La2SiO5(010) covered by Bi2Se3(0001), lattice match 2; ML-r²SCAN+rVV10 (remark: this method failed a lab check); work per unit area to separate the interface into two free surfaces: 0.34 J m-2
Cmcm TlI(010) on P63/mmc Sr(0001); ML-r²SCAN+rVV10 (remark: this method failed a lab check); work per unit area to separate the interface into two free surfaces: 1.06 J m-2
Pa-3 PdAs2(100) on Fm-3m ZrN(100); ML-r²SCAN+rVV10 (remark: this method failed a lab check); work per unit area to separate the interface into two free surfaces: 1.78 J m-2
trigonal La2O3(0001) covered by TaNi2(001), lattice match 3; ML-r²SCAN+rVV10 (remark: this method failed a lab check); work per unit area to separate the interface into two free surfaces: 1.72 J m-2
I41/amd TiO2(101) on Fm-3m MnO(100); ML-r²SCAN+rVV10 (remark: this method failed a lab check); work per unit area to separate the interface into two free surfaces: 1.12 J m-2
CoSi(100) covered by Sc2Se3(001); ML-r²SCAN+rVV10 (remark: this method failed a lab check); work per unit area to separate the interface into two free surfaces: 1.23 J m-2
Si2N2O(110) covered by monoclinic MoO2(010); ML-r²SCAN+rVV10 (remark: this method failed a lab check); work per unit area to separate the interface into two free surfaces: 1.85 J m-2
Rb3AuO(100) covered by SrH2(100); ML-r²SCAN+rVV10 (remark: this method failed a lab check); work per unit area to separate the interface into two free surfaces: 0.69 J m-2
InI(010) covered by MoSi2(101); ML-r²SCAN+rVV10 (remark: this method failed a lab check); work per unit area to separate the interface into two free surfaces: 0.70 J m-2
CsS(010) covered by hexagonal Co(0001); ML-r²SCAN+rVV10 (remark: this method failed a lab check); work per unit area to separate the interface into two free surfaces: 1.16 J m-2
Fddd TiSi2(010) on P63/m Si3N4(10-10), fit 2; ML-r²SCAN+rVV10 (remark: this method failed a lab check); work per unit area to separate the interface into two free surfaces: 2.49 J m-2
Pm-3m SrTiO3(100) on P63/mmc CuAlO2(10-10); ML-r²SCAN+rVV10 (remark: this method failed a lab check); work per unit area to separate the interface into two free surfaces: 0.99 J m-2
Pd2Ge(10-11) covered by rhombohedral Al2O3(0001); ML-r²SCAN+rVV10 (remark: this method failed a lab check); work per unit area to separate the interface into two free surfaces: 1.42 J m-2
TaIr3(100) covered by SrSn(010); ML-r²SCAN+rVV10 (remark: this method failed a lab check); work per unit area to separate the interface into two free surfaces: 2.41 J m-2
Ca2Ge(100) covered by ZnSnP2(100); ML-r²SCAN+rVV10 (remark: this method failed a lab check); work per unit area to separate the interface into two free surfaces: 1.57 J m-2
Ti5Si3(0001) covered by NiSi(001); ML-r²SCAN+rVV10 (remark: this method failed a lab check); work per unit area to separate the interface into two free surfaces: 3.90 J m-2
CaCrO4(100) covered by AlP(110); ML-r²SCAN+rVV10 (remark: this method failed a lab check); work per unit area to separate the interface into two free surfaces: 1.03 J m-2
CsLaO2(10-14) [R-3m] covered by Li(100); ML-r²SCAN+rVV10 (remark: this method failed a lab check); work per unit area to separate the interface into two free surfaces: 0.71 J m-2
Bi2SiO5(110) covered by BiInO3(100), lattice match 2; ML-r²SCAN+rVV10 (remark: this method failed a lab check); work per unit area to separate the interface into two free surfaces: 1.28 J m-2
CaZn2As2(0001) covered by YMg(110); ML-r²SCAN+rVV10 (remark: this method failed a lab check); work per unit area to separate the interface into two free surfaces: 1.83 J m-2
BaSiF6(10-10) covered by Cr3C2(001); ML-r²SCAN+rVV10 (remark: this method failed a lab check); work per unit area to separate the interface into two free surfaces: 0.53 J m-2
hexagonal Si3N4(10-10) covered by cubic CdS(110); ML-r²SCAN+rVV10 (remark: this method failed a lab check); work per unit area to separate the interface into two free surfaces: 1.21 J m-2
SnO2(110) covered by CoGa(110); ML-r²SCAN+rVV10 (remark: this method failed a lab check); work per unit area to separate the interface into two free surfaces: 1.47 J m-2
LaCuOS(001) covered by MoSi2(110); ML-r²SCAN+rVV10 (remark: this method failed a lab check); work per unit area to separate the interface into two free surfaces: 1.88 J m-2